At the ML-r2SCAN+U level, Ba<sub>2</sub>WO<sub>4</sub> (010) (C2/c) (from the bulk band edges) shows an ionization energy of 2.02 eV. According to ML-HSE06, MoO<sub>3</sub>·H<sub>2</sub>O (010) (P-1) (from the bulk band edges) has an ionization energy of 8.64 eV. According to ML-HSE06, the (11-20) surface plane of ZnS (zinc sulfide) (R3m) (from the bulk band edges) has an ionization energy of 6.78 eV. According to ML-HSE06, the (001) surface plane of MgB<sub>2</sub>O<sub>4</sub> (magnesium metaborate) (Cmcm) (from the bulk band edges) has an ionization energy of 8.39 eV. At the ML-HSE06 level, the (31-1) surface of CaGe(NO4)2 (C2/m) (from the bulk band edges) shows an ionization energy of 8.91 eV. According to ML-r2SCAN, the (001) surface plane of LaOF (lanthanum oxyfluoride) (P4/nmm) (from the bulk band edges) has an ionization energy of 6.79 eV. According to ML-HSE06, Ba<sub>6</sub>Zn<sub>2</sub>NiF<sub>18</sub> (11-1) (P2<sub>1</sub>/c) (from the bulk band edges) has an ionization energy of 7.87 eV. At the ML-HSE06 level, Cu<sub>7</sub>Bi<sub>5</sub>As<sub>4</sub>O<sub>26</sub> (11-1) (C2/m) (from the bulk band edges) shows an ionization energy of 6.71 eV. According to ML-r2SCAN, the (01-18) surface of ThRuH6 (R-3m) (from the bulk band edges) has an ionization energy of 5.34 eV. At the ML-r2SCAN+rVV10 level, Ag<sub>2</sub>Au<sub>2</sub>I<sub>4</sub>Br<sub>3</sub>Cl (01-13) (P-3m1) (from the bulk band edges) shows an ionization energy of 6.16 eV. According to ML-HSE06, CuAl<sub>4</sub>O<sub>8</sub> (20-1) (C2/m) (from the bulk band edges) has an ionization energy of 9.44 eV. At the ML-HSE06 level, the (001) surface of LiCrSiO4 (P4122) (from the bulk band edges) shows an ionization energy of 7.30 eV. According to ML-HSE06, RbBiP<sub>2</sub>S<sub>6</sub> (10-1) (P2<sub>1</sub>) (from the bulk band edges) has an ionization energy of 6.42 eV. At the ML-HSE06 level, Cd<sub>2</sub>Fe(PO<sub>4</sub>)<sub>2</sub>·4H<sub>2</sub>O (100) (P-1) (from the bulk band edges) shows an ionization energy of 6.12 eV. According to ML-r2SCAN, Tm(SO<sub>3</sub>)Cl (210) (Pnma) (from the bulk band edges) (remark: 4f levels left out) has an ionization energy of 7.89 eV. At the ML-HSE06 level, the (010) surface plane of KHSO<sub>4</sub> (potassium bisulfate) (P2<sub>1</sub>/c) (from the bulk band edges) shows an ionization energy of 8.39 eV. At the ML-r2SCAN level, the (10-11) surface of TlGa11As12 (P3m1) (from the bulk band edges) shows an ionization energy of 4.89 eV. According to ML-r2SCAN, RaNb<sub>8</sub>O<sub>14</sub> (20-1) (Pm) (from the bulk band edges) has an ionization energy of 4.25 eV. According to ML-HSE06, the (01-12) surface of AlF3 (R-3c) (from the bulk band edges) has an ionization energy of 12.06 eV. At the ML-HSE06 level, N<sub>2</sub>Se<sub>3</sub> (201) (C2/m) (from the bulk band edges) shows an ionization energy of 5.57 eV. According to ML-HSE06, La<sub>4</sub>Mg<sub>5</sub>O<sub>12</sub> (20-1) (P2<sub>1</sub>/c) (from the bulk band edges) has an ionization energy of 5.84 eV. At the ML-HSE06 level, the (010) surface plane of CsAsO<sub>2</sub> (cesium metaarsenite) (C2/c) (from the bulk band edges) shows an ionization energy of 4.85 eV. According to ML-r2SCAN, the (0001) surface of LiZnInF6 (P321) (from the bulk band edges) has an ionization energy of 9.59 eV. At the ML-r2SCAN+rVV10 level, the (10-10) surface plane of BeTe (beryllium telluride) (P6<sub>4</sub>22) (from the bulk band edges) shows an ionization energy of 5.20 eV. According to ML-r2SCAN+U, the (10-14) surface of Co2ScSnO6 (R3) (from the bulk band edges) has an ionization energy of 6.76 eV. At the ML-r2SCAN+rVV10 level, SrBiSe<sub>2</sub>F (001) (P4/nmm) (from the bulk band edges) shows an ionization energy of 5.49 eV. At the ML-HSE06 level, Ga<sub>11</sub>AlO<sub>18</sub> (010) (Cm) (from the bulk band edges) shows an ionization energy of 8.30 eV. At the ML-HSE06 level, Fr<sub>3</sub>DyAs<sub>2</sub> (10-1) (P2<sub>1</sub>/c) (from the bulk band edges) (remark: 4f levels left out) shows an ionization energy of 2.26 eV. According to ML-HSE06, Pu<sub>2</sub>Ti<sub>2</sub>O<sub>7</sub> (021) (C2/m) (from the bulk band edges) has an ionization energy of 5.34 eV. At the ML-HSE06 level, CsRbUO<sub>4</sub> (110) (I4mm) (from the bulk band edges) shows an ionization energy of 5.75 eV. According to ML-HSE06, Rb<sub>3</sub>LiMn<sub>2</sub>ScF<sub>11</sub> (010) (Fmmm) (from the bulk band edges) has an ionization energy of 5.93 eV. At the ML-r2SCAN level, Li<sub>2</sub>RuNbO<sub>6</sub> (0001) (R3) (from the bulk band edges) shows an ionization energy of 5.80 eV.